{"formula": "FeAu₂AlO₄", "sg": "C2/m", "xc": "ML-HSE06", "predicted band gap [eV]": 1.31}
{"formula": "Sc₇GaS₁₂", "sg": "P4₂/mnm", "xc": "ML-GW (G₀W₀@r2SCAN)", "predicted band gap [eV]": 2.35}
{"formula": "CuMg₂(VO₄)₂", "sg": "P1̄", "xc": "ML-HSE06", "predicted band gap [eV]": 3.69}
{"formula": "BaGa(BO₃)F₂", "sg": "P6̄2c", "xc": "an ML model of an optimally tuned hybrid with spin-orbit coupling", "predicted band gap [eV]": 9.18}
{"formula": "Sr₂SnTe₂Se₂", "sg": "P2₁/m", "xc": "ML-HSE06", "predicted band gap [eV]": 0.96}
{"formula": "Na2ScInS4", "sg": "R-3m", "xc": "ML-DD-r2SCANH with spin-orbit coupling", "predicted band gap [eV]": 3.17}
{"formula": "magnesium selenide", "sg": "Cmc2₁", "xc": "ML-HSE06", "predicted band gap [eV]": 3.61}
{"formula": "SrZnGa₂S₅", "sg": "P2₁2₁2₁", "xc": "ML-HSE06+D3", "predicted band gap [eV]": 3.56}
{"formula": "Ta₂NbAs₃O₁₅", "sg": "P6₃/mmc", "xc": "ML-DD-r2SCANH with spin-orbit coupling", "predicted band gap [eV]": 5.75}
{"formula": "Zr₆Mn₂AuSe₂₀", "sg": "P2/m", "xc": "ML-HSE06", "predicted band gap [eV]": 0.00}
{"formula": "AsLaCr₂O₆", "sg": "Imm2", "xc": "ML-HSE06", "predicted band gap [eV]": 2.71}
{"formula": "Ca₃InAgBiAs₂", "sg": "Ima2", "xc": "ML-HSE06", "predicted band gap [eV]": 0.00}